{"compound": "Zn2Ge3Te3", "space_group": "P-1", "method": "ML-DFT-r2SCAN", "r2SCAN gap without the coupling [eV]": 0.6}
{"compound": "C13H10NO2As", "space_group": "C2", "method": "ML-DFT-r2SCAN", "r2SCAN gap without the coupling [eV]": 3.5}
{"compound": "C8H12F6N4O6S2Cd", "space_group": "P-1", "method": "ML-DFT-r2SCAN", "r2SCAN gap without the coupling [eV]": 5.2}
{"compound": "strontium calcium cadmium oxide (SrCa3Cd2O6)", "space_group": "C2/m", "method": "ML-DFT-r2SCAN", "r2SCAN gap without the coupling [eV]": 2.9}
{"compound": "sodium calcium cadmium fluoride (NaCa4Cd9F27)", "space_group": "P3", "method": "ML-DFT-r2SCAN", "r2SCAN gap without the coupling [eV]": 4.6}
{"compound": "HCl", "space_group": "Fm-3m", "method": "ML-DFT-r2SCAN", "r2SCAN gap without the coupling [eV]": 6.8}
{"compound": "barium titanium niobium oxide (Ba3Ti4Nb4O21)", "space_group": "C2/c", "method": "ML-DFT-r2SCAN", "r2SCAN gap without the coupling [eV]": 2.6}
{"compound": "NaZnCr2(PO4)3", "space_group": "C2/c", "method": "ML-DFT-r2SCAN", "r2SCAN gap without the coupling [eV]": 1.9}
{"compound": "potassium actinium tin selenide (K2Ac2SnSe6)", "space_group": "C2/m", "method": "ML-DFT-r2SCAN", "r2SCAN gap without the coupling [eV]": 1.3}
{"compound": "In2ZrBr5Cl", "space_group": "I4mm", "method": "ML-DFT-r2SCAN", "r2SCAN gap without the coupling [eV]": 2.5}
{"compound": "Ta2FePtSn2 intermetallic", "space_group": "I-42d", "method": "ML-DFT-r2SCAN", "r2SCAN gap without the coupling [eV]": 1.1}
{"compound": "SrGaS(BS3)", "space_group": "Pnma", "method": "ML-DFT-r2SCAN", "r2SCAN gap without the coupling [eV]": 3.2}
{"compound": "Tl3P5O14", "space_group": "P31m", "method": "ML-DFT-r2SCAN", "r2SCAN gap without the coupling [eV]": 4.5}
{"compound": "KRb4H4OsAu2", "space_group": "C2/c", "method": "ML-DFT-r2SCAN", "r2SCAN gap without the coupling [eV]": 0.4}
{"compound": "Rb2Pa2O5F2", "space_group": "P63/mmc", "method": "ML-DFT-r2SCAN", "r2SCAN gap without the coupling [eV]": 3.3}
{"compound": "ZnTcO4Cl", "space_group": "C2/m", "method": "ML-DFT-r2SCAN", "r2SCAN gap without the coupling [eV]": 2.5}
{"compound": "NaTaTeO6", "space_group": "P-31c", "method": "ML-DFT-r2SCAN", "r2SCAN gap without the coupling [eV]": 3.1}
{"compound": "SnP2O7", "space_group": "P2_1/c", "method": "ML-DFT-r2SCAN", "r2SCAN gap without the coupling [eV]": 5.1}
{"compound": "Cs2Gd3Y5O13", "space_group": "P1", "method": "ML-DFT-r2SCAN", "r2SCAN gap without the coupling [eV]": 4.0}
{"compound": "Cs3Tl3SiAu6S8", "space_group": "P1", "method": "ML-DFT-r2SCAN", "r2SCAN gap without the coupling [eV]": 2.0}
{"compound": "BaInI3", "space_group": "Pnma", "method": "ML-DFT-r2SCAN", "r2SCAN gap without the coupling [eV]": 2.7}
{"compound": "francium yttrium strontium fluoride (FrYSrF6)", "space_group": "P2_1/m", "method": "ML-DFT-r2SCAN", "r2SCAN gap without the coupling [eV]": 7.2}
{"compound": "KNaY4Ag2S8", "space_group": "P-1", "method": "ML-DFT-r2SCAN", "r2SCAN gap without the coupling [eV]": 2.1}
{"compound": "Rb3MnZr7Cl20", "space_group": "Pmmn", "method": "ML-DFT-r2SCAN", "r2SCAN gap without the coupling [eV]": 1.4}
{"compound": "RbBaLaBr6", "space_group": "P-31c", "method": "ML-DFT-r2SCAN", "r2SCAN gap without the coupling [eV]": 4.6}
{"compound": "rubidium sodium silver iodide (RbNa2AgI4)", "space_group": "Cmcm", "method": "ML-DFT-r2SCAN", "r2SCAN gap without the coupling [eV]": 3.4}
{"compound": "B8H12N12", "space_group": "P2_1/c", "method": "ML-DFT-r2SCAN", "r2SCAN gap without the coupling [eV]": 4.9}
{"compound": "calcium copper zinc oxide (Ca9Cu2Zn4O14)", "space_group": "C2/m", "method": "ML-DFT-r2SCAN", "r2SCAN gap without the coupling [eV]": 2.5}
{"compound": "TlBi3O4Cl2", "space_group": "Amm2", "method": "ML-DFT-r2SCAN", "r2SCAN gap without the coupling [eV]": 2.2}
{"compound": "C28H28N6", "space_group": "P-1", "method": "ML-DFT-r2SCAN", "r2SCAN gap without the coupling [eV]": 2.9}
{"compound": "lead zirconium titanium oxide (Pb4Zr3TiO12)", "space_group": "Cm", "method": "ML-DFT-r2SCAN", "r2SCAN gap without the coupling [eV]": 3.2}
{"compound": "C11H20MgPd", "space_group": "P-1", "method": "ML-DFT-r2SCAN", "r2SCAN gap without the coupling [eV]": 2.6}